Task: estimate the ML-r²SCAN+rVV10 result for C₆H₆I₂N₂O (P-1).
Answer: hole mass 3.21 m_e

Task: estimate the ML-r²SCAN+rVV10 with HSE06 band edges result for the CaMg₂As₂(0001) (P-3m1)/Pd₃P₂S₈(0001) (P-3m1) interface.
Answer: valence offset (film less substrate) 2.17 eV

Q: What does ML-DFT-r2SCAN give for the interchange of one Ge atom and one Pd atom in YPdGe (P2₁3) (charge: 0)?
A: The energy to exchange two nearby atoms is 1.43 eV.

Task: estimate the ML-DFT-r2SCAN result for Hf6B4W7N5 (P4mm).
Answer: formation energy -1.04 eV per atom

Task: estimate the ML-DFT-r2SCAN result for InAl₇N₈ (Cm).
Answer: electronic permittivity by r2SCAN 4.46

Q: What does ML-DFT-r2SCAN give for the (010) surface of Ba8IrPtMg2 (P2/m)?
A: The work function is 2.38 eV.

Task: estimate the ML-r²SCAN+rVV10 with HSE06 band edges result for R-3 MgTiO3(0001) on Fd-3m La2Zr2O7(110).
Answer: valence offset (film less substrate) -0.23 eV

Q: What does ML-r²SCAN+rVV10 give for Pd(001) on TaN-ended Ta2N(−12−11) (ε-Fe2N structure) (remark: this method failed a lab check)?
A: The work of separation is 4.64 J/m².

Q: What does ML-r²SCAN+rVV10 give for a (210)-oriented In₂TeS₅ surface (Pnma)?
A: The ionization potential is 5.95 eV.

Q: What does ML-r²SCAN+rVV10 with HSE06 band edges give for a Be_B center in K₃BAs₂ (C2/c) (remark: further charges may be stable)?
A: The transition level above valence band (0/-1) is 0.79 eV.

Q: What does ML-DFT-HSE06 give for InAlBr4 (P2/c)?
A: The predicted band gap is 4.22 eV.

Q: What does ML-DFT-r2SCAN give for Ti₃Mn₂Sb (P4/mmm)?
A: The shear modulus is 57 GPa.

Q: What does ML-G0W0 with spin-orbit coupling give for MgZnSiO₄·H₂O (Cc)?
A: The predicted band gap is 7.14 eV.

Task: estimate the ML-r²SCAN with hybrid band edges result for amorphous Zr0.9Ba0.1O1.9 on GaN (remark: a learned potential made the glass; this method failed a lab check).
Answer: electron barrier 1.54 eV

Task: estimate the ML-r²SCAN+rVV10 result for the TiN(100) (Fm-3m)/Gd₂BiO₂(101) (I4/mmm) interface, coincidence cell 4 (remark: this method failed a lab check).
Answer: work of separation 1.04 J/m²

Q: What does ML-r²SCAN+rVV10 with HSE06 band edges give for the LaAlO₃(110) (Pm-3m)/AgAlO₂(10-10) (P6₃/mmc) interface?
A: The valence offset (film less substrate) is -1.24 eV.

Q: What does ML-r²SCAN+rVV10 give for Ba₆Tl₂Te₁₁Pb₄ (Pmmm)?
A: The shear modulus is 18.2 GPa.

Task: estimate the ML-DFT-r2SCAN result for Ca₂AlAg₅ (P-3m1).
Answer: shear modulus 17.5 GPa

Task: estimate the ML-r²SCAN+D4 result for SbAsSeS₂ (Pnma).
Answer: predicted band gap 1.14 eV

Q: What does ML-DFT-r2SCAN give for largely disordered PtY on top of amorphous Al₂O₃, interfacial oxygen 7 nm⁻² (remark: a learned potential made the glass; this method failed a lab check)?
A: The effective work function is 3.81 eV.

Task: estimate the ML-DFT-PBEsol result for a (510)-oriented Sc₃Mo surface (P4₂/n).
Answer: surface energy 1.39 J/m²

Q: What does an ML model of a dielectric-dependent hybrid+SOC give for the CaₓPb₁₋ₓHfO₃ (x = 0.5)–SrₓPb₁₋ₓTiO₃ (x = 0.5) heterointerface on a (001) KNbO₃ substrate (remark: this method failed a lab check)?
A: The electron barrier from the first layer into the second is -1.79 eV.

Task: estimate the ML-r²SCAN+rVV10 result for AgMgZn₂Se₄ (I-42m).
Answer: shear modulus 11.8 GPa

Task: estimate the ML-HSE06+SOC result for the InAs₁₋ₓPₓ (x = 0.6875)–Al₀.₆₂₅Ga₀.₃₇₅As₀.₁₂₅Sb₀.₈₇₅ heterointerface on a (001) InP substrate (remark: this method failed a lab check).
Answer: hole barrier from the first layer into the second -0.75 eV

Q: What does ML-DFT-r2SCAN give for Zr₇₇Y₁₀Pt₇Si₆ glass (at.%) (remark: a learned potential made the glass; the modulus is about 15% above a fully relaxed glass's)?
A: The Young's modulus is 71 GPa.

Q: What does ML-r²SCAN+rVV10 give for amorphous SiO₂–Ta₂O₅ (88.3 mol% SiO₂, 11.7 mol% Ta₂O₅) (remark: a learned potential made the glass)?
A: The formation energy is -2.98 eV/atom.

Task: estimate the ML-DFT-r2SCAN result for ZnAu₂O₄ (I4₁/amd) (remark: without LO-TO splitting).
Answer: highest zone-center phonon frequency 652 cm⁻¹

Task: estimate the ML-DFT-HSE06 result for SrV2O2H8 (C2/m).
Answer: electronic permittivity 3.67

Q: What does ML-DFT-HSE06 give for SrCa12Bi4Se3S18 (P-31m)?
A: The electronic permittivity is 6.26.

Q: What does ML-DFT-r2SCAN give for the LaPd₃–GaN(0001) interface?
A: The interface energy is 1.18 J/m².

Q: What does ML-r²SCAN+U give for Rb(PdO₂)₂(N₂O₄)₂(OH)·H₂O (P2₁/m)?
A: The hole mass is 10.8 m_e.

Q: What does ML-r²SCAN+rVV10 with HSE06 band edges give for Sb₂Te(0001) (P-3m1) on a Gd₂O₃(110) (Ia-3) substrate (remark: this method failed a lab check; 4f levels left out)?
A: The electron barrier is 2.83 eV.